Surrogate-model predictions

At the ML-r2SCAN+rVV10 level, tetragonal CoGa3 (100) on top of cubic RhSi (110) shows a work per unit area to separate the interface into two free surfaces of 2.63 J m-2.

According to ML-r2SCAN+rVV10, orthorhombic Sc2Te3 (001) on top of tetragonal SnF4 (001) has a work per unit area to separate the interface into two free surfaces of 0.47 J m-2.

According to ML-r2SCAN+rVV10, orthorhombic Pd3B (001) on top of cubic Mo (110) has a work per unit area to separate the interface into two free surfaces of 4.26 J m-2.

According to ML-r2SCAN+rVV10, cubic HfMo2 (111) on top of trigonal SrMg2Sb2 (0001) (remark: this method failed a lab check: work of separation) has a work per unit area to separate the interface into two free surfaces of 2.48 J m-2.

At the ML-r2SCAN+rVV10 level, cubic NdSe (100) on top of TaN (10-10) [P-6m2] shows a work per unit area to separate the interface into two free surfaces of 2 J m-2.

According to ML-r2SCAN+rVV10, cubic ZrMo2 (100) on top of tetragonal AcOCl (001) (remark: this method failed a lab check: work of separation) has a work per unit area to separate the interface into two free surfaces of 0.81 J m-2.

According to ML-r2SCAN+rVV10, Fm-3m Cs2TeBr6(111) on P63/mmc BN(0001) has a work per unit area to separate the interface into two free surfaces of 0.24 J m-2.

According to ML-r2SCAN+rVV10, Im-3m Nb(110) on Pnma LaAsTe(001) (remark: this method failed a lab check: work of separation) has a work per unit area to separate the interface into two free surfaces of 2.19 J m-2.

At the ML-r2SCAN+rVV10 level, orthorhombic Ir2Si (010) on top of monoclinic Pd5B2 (100) shows a work per unit area to separate the interface into two free surfaces of 3.79 J m-2.

At the ML-r2SCAN+rVV10 level, cubic NbIr3 (100) on top of orthorhombic TiB (001) shows a work per unit area to separate the interface into two free surfaces of 5.55 J m-2.

At the ML-r2SCAN+rVV10 level, cubic BaZrO3 (100) on top of cubic TiCoSb (110) shows a work per unit area to separate the interface into two free surfaces of 1.68 J m-2.

According to ML-r2SCAN+rVV10, cubic Cu (110) on top of orthorhombic Pd3S (001) has a work per unit area to separate the interface into two free surfaces of 2.94 J m-2.

According to ML-r2SCAN+rVV10, hexagonal TiB2 (10-11) on top of tetragonal HfO2 (100) (remark: this method failed a lab check: work of separation) has a work per unit area to separate the interface into two free surfaces of 1.72 J m-2.

At the ML-r2SCAN+rVV10 level, Cmmm BiTi8O7(010) on Fm-3m Rh2P(100) shows a work per unit area to separate the interface into two free surfaces of 3.43 J m-2.

At the ML-r2SCAN+rVV10 level, trigonal Cs2PtC2 (10-10) on top of orthorhombic CaTiO3 (001) shows a work per unit area to separate the interface into two free surfaces of 0.5 J m-2.

According to ML-r2SCAN+rVV10, C2/m CoGe(100) on R-3c NaNO3(10-11) (remark: this method failed a lab check: work of separation) has a work per unit area to separate the interface into two free surfaces of 0.43 J m-2.

At the ML-r2SCAN+rVV10 level, hexagonal Dy (0001) on top of W (111) [Pm-3n] shows a work per unit area to separate the interface into two free surfaces of 4.24 J m-2.

At the ML-r2SCAN+rVV10 level, Pnma SrRuO3(010) on R-3m LiCoO2(10-14) (remark: this method failed a lab check: work of separation) shows a work per unit area to separate the interface into two free surfaces of 2.78 J m-2.

According to ML-r2SCAN+rVV10, a CuPd (110) coating on MoSi2 (101) (remark: this method has passed no lab check, and failed one on pairs that react) has a reversible work per unit area to separate the interface into two free surfaces of 3.94 J m-2.

According to ML-r2SCAN+rVV10, P-31m Ta2N(0001) on Pnma Sr2Ge(100) (remark: this method failed a lab check: work of separation) has a work per unit area to separate the interface into two free surfaces of 1.59 J m-2.

At the ML-r2SCAN+rVV10 level, cubic HoAs (100) on top of tetragonal TlAlF4 (001) (remark: this method failed a lab check: work of separation) shows a work per unit area to separate the interface into two free surfaces of 0.37 J m-2.

At the ML-r2SCAN+rVV10 level, I41/a BaWO4(001) on R-3m NaLuS2(10-14) shows a work per unit area to separate the interface into two free surfaces of 0.88 J m-2.

According to ML-r2SCAN+rVV10, I41/a CaMoO4(001) on R-3m SnSb2Te4(0001) has a work per unit area to separate the interface into two free surfaces of 0.26 J m-2.

At the ML-r2SCAN+rVV10 level, cubic PrPt2 (100) on top of TiO2 (112) [I41/amd] (remark: this method failed a lab check: work of separation) shows a work per unit area to separate the interface into two free surfaces of 2.14 J m-2.

According to ML-r2SCAN+rVV10, C2/m Ni3Sn4(001) on P-3m1 PtSe2(0001) has a work per unit area to separate the interface into two free surfaces of 0.85 J m-2.

At the ML-r2SCAN+rVV10 level, orthorhombic Cu2GeTe3 (101) on top of cubic Cs2PtCl6 (111) (remark: this method failed a lab check: work of separation) shows a work per unit area to separate the interface into two free surfaces of 0.39 J m-2.

At the ML-r2SCAN+rVV10 level, P-3m1 TiSe2(0001) on R-3m SmSI(0001) (remark: this method failed a lab check: work of separation) shows a work per unit area to separate the interface into two free surfaces of 0.16 J m-2.

At the ML-r2SCAN+rVV10 level, a Ca (001) coating on Ca-terminated CaSnO3 (010) (remark: this method failed a lab check: a work of adhesion's change between two substrates) shows a reversible work per unit area to separate the interface into two free surfaces of 1.06 J m-2.

According to ML-r2SCAN+rVV10, I-42m Cu2CdSnS4(001) on Fd-3m Si(110) has a work per unit area to separate the interface into two free surfaces of 1.33 J m-2.

At the ML-r2SCAN+rVV10 level, Fd-3m Si(111) on C2/m ZnV2O6(001) shows a work per unit area to separate the interface into two free surfaces of 1.52 J m-2.

According to ML-r2SCAN+rVV10, a Be (0001) coating on baddeleyite-type ZrO2 (−111) (remark: this method failed a lab check: a work of adhesion's change between two substrates) has a reversible work per unit area to separate the interface into two free surfaces of 1.21 J m-2.

According to ML-r2SCAN+rVV10, tetragonal Cu2ZnSiTe4 (110) on top of tetragonal CuInSe2 (110) has a work per unit area to separate the interface into two free surfaces of 0.78 J m-2.